None of the values below was calculated or measured; each is a machine-learned estimate of what the named method would yield. Some random noise has been added.

Within the surrogate r2SCAN+rVV10 approximation, the relaxed separation energy per unit area for an interface holding a sheet density of 7.2e14 C atoms per cm² between W(110) and rock salt-type ZrN(001) (remark: this method has passed no lab check, and failed one on pairs that react) takes the value 3.5 J/m².
The short answer is that the surrogate r2SCAN segregation energy (negative when the best interface site is more stable than a site inside the semiconductor) for the NbGe2/Ge(110) interface with Mg substituting for Ge (remark: an idealized interface) is about -1.8 eV.
The table lists the surrogate HSE06 binding energy (separated minus paired, all defects neutral) for H at an interstitial site adjacent to interstitial O in bixbyite Sc2O3 as 3.41 eV.
Applied to Cr(110)/Ta-ended tungsten carbide-type TaN(10-12) with 5.8 atoms of S per square nanometre between film and substrate (remark: not checked against measurements), surrogate r2SCAN gives the relaxed work of adhesion as 2.97 J/m2.
For Ce(001) in contact with TaSi2(10-11) (C40 structure) across an interface containing Mn at a coverage of 1.50 ML (remark: not checked against measurements), the surrogate r2SCAN relaxed work of separation (cost per unit area of detaching the film, with the impurity on the more favourable face) is about 3.05 J/m2.
Surrogate r2SCAN puts the best-site segregation energy (interface minus semiconductor interior) for the Te-on-Si substitution at the interface that Si(110) forms with NiGe (remark: an idealized interface) at about -2.4 eV.
The table lists the surrogate HSE06 pair binding energy (neutral charge states, negative if unbound) for zinc-blende GaAs containing the Nb-on-Ga substitution and Pd on the Ga sublattice as nearest neighbours as 0.95 eV.
With exchange and correlation described by surrogate r2SCAN, the interfacial segregation energy for P substituting for Si at the interface between ZrH (relaxed from COD 1540981) and Si(110) (remark: an idealized interface) is -1.6 eV.
We report the surrogate r2SCAN minimum segregation energy (interface minus semiconductor interior, at the most favourable site) for interstitial Zn at the plane of contact between VGe2 and Si(001) (remark: an idealized interface) as -2.5 eV.
[surrogate HSE06] The association energy (energy released on pairing, with all species neutral) for monolayer WS2 containing an extra Ta atom on the monolayer and Na substituting for W as nearest neighbours is 7.1 eV.
Evaluating the complex binding energy (sum of the two neutral formation energies minus that of the neutral pair) for the P-on-N substitution with Hf at an interstitial site as its nearest neighbour in wurtzite GaN with surrogate HSE06 gives 0.8 eV.
The surrogate r2SCAN prediction for the segregation energy per atom (most stable interface position minus a position inside the semiconductor) of Bi occupying one Si site at the interface of SiGe(110) with an overlayer of Mn5Ge3 (remark: an idealized interface) is -0.7 eV.
